Surrogate-model predictions for materials that may not exist (not calculations).

K7LiNi3C8 [C2/c] / ML-r²SCAN / ε_∞ 4.78
CsBiSc2O6 [No. 148] / ML-r2SCANh / ε_∞ 3.28
TmMn4FeO9 [No. 1] / ML-HSE06 / ε_∞ 5.76
Y5Bi3O12 [Im-3m] / ML-r2SCAN and HSE06 / ε_∞ 4.36
Nd2SiO5 [P21/c] / ML-r²SCAN / ε_∞ 3.65
Rb3LuNb2O8 [No. 164] / ML-HSE06 / ε_∞ 2.96
CrBr3 (chromium(III) bromide) [No. 193] / ML-HSE06 / ε_∞ 4.23
K2TiSe3 [C2/c] / ML-r2SCAN and r2SCAN+rVV10 / ε_∞ 5.70
Ag2GeTe2Rh6S10 [No. 10] / ML-r2SCAN and r2SCAN+rVV10 / ε_∞ 15.5
Cs4Bi2CdBr12 [No. 166] / ML-HSE06 / ε_∞ 3.64
Ni2TiO4 (nickel orthotitanate) [No. 95] / ML-HSE06+D3 / ε_∞ 4.86
Sr2Ta2O7 (strontium pyrotantalate) [No. 12] / ML-r²SCAN / ε_∞ 3.09
double perovskite Sr2YBiO6 / ML-r²SCAN / ε_∞ 4.18
Sr3W2N6 [No. 44] / ML-r²SCAN / ε_∞ 6.32
CsK2PaF8 [No. 119] / ML-HSE06 / ε_∞ 2.08
(HXe)(CN) [R3m] / ML-HSE06 / ε_∞ 2.94
LuGaO3 [Pnma] / ML-r²SCAN / ε_∞ (r2SCAN) 4.19
CoVO4·H2O [C2/c] / ML-HSE06 / ε_∞ 4.11
CaLaAgSeS2 [No. 62] / ML-HSE06 / ε_∞ 6.18
RbCa2(BO3)Cl2 [No. 155] / ML-r²SCAN / ε_∞ 2.50
CaHf2WO8 [Cmmm] / ML-HSE06 / ε_∞ 4.26
CaScON [No. 123] / ML-HSE06 / ε_∞ 5.92
Ga3O3(VO4) [No. 160] / ML-r²SCAN / ε_∞ 3.77
ordered Hf0.5Zr0.5O2 [No. 42] / ML-r²SCAN / ε_∞ 4.70